Machine-learning estimates, not calculations

{"formula": "Pnma PtSi(100) on Fm-3m Ni(110)", "xc": "estimated r2SCAN+rVV10", "work of separation [J m-2]": 4.21}
{"formula": "R-3c LaCuO3(11-20) on Cmc21 ZrGeTe4(010)", "xc": "estimated r2SCAN+rVV10", "remark": "this method failed a lab check: work of separation", "work of separation [J m-2]": 0.5}
{"formula": "L12 Ni3Si(100) on B2 SmRh(100)", "xc": "estimated r2SCAN+rVV10", "work of separation [J m-2]": 4.62}
{"formula": "tetragonal CuGaSe2(101) on orthorhombic LaLuO3(001)", "xc": "estimated r2SCAN+rVV10", "work of separation [J m-2]": 1.24}
{"formula": "rhombohedral MoB2(10-14) on orthorhombic SiSe2(100)", "xc": "estimated r2SCAN+rVV10", "remark": "this method failed a lab check: work of separation", "work of separation [J m-2]": 0.6}
{"formula": "tetragonal TaP(101) on orthorhombic LaYO3(100)", "xc": "estimated r2SCAN+rVV10", "remark": "this method failed a lab check: work of separation", "work of separation [J m-2]": 2.1}
{"formula": "cubic ScNiBi(100) on cubic InP(110)", "xc": "estimated r2SCAN+rVV10", "work of separation [J m-2]": 1.41}
{"formula": "rock-salt NbN(100) on orthorhombic CuSbS2(001)", "xc": "estimated r2SCAN+rVV10", "remark": "this method failed a lab check: work of separation", "work of separation [J m-2]": 1.24}
{"formula": "cubic KCl(110) on monoclinic HfS3(001)", "xc": "estimated r2SCAN+rVV10", "work of separation [J m-2]": 0.23}
{"formula": "Fm-3m Rh(100) on P63/mcm Hf5Ge3(0001)", "xc": "estimated r2SCAN+rVV10", "work of separation [J m-2]": 5.44}
{"formula": "tetragonal Hf2Ge(101) on hexagonal Nb3S4(11-20)", "xc": "estimated r2SCAN+rVV10", "work of separation [J m-2]": 1.85}
{"formula": "body-centered cubic Nb(110) on monoclinic Ir4Si5(001)", "xc": "estimated r2SCAN+rVV10", "work of separation [J m-2]": 4.18}